A fitted model's guesses for possibly hypothetical materials (not simulated directly)

Task: estimate the ML-r²SCAN+rVV10 and r²SCAN result for rhombohedral AgAlSiTe4 [R-3c, No. 167].
Answer: binding energy of the electron polaron 7 meV

Q: What does ML-r2SCAN give for tetragonal Sr2CaWO6 [I4/m, No. 87]?
A: The binding energy of the electron polaron is 229 meV.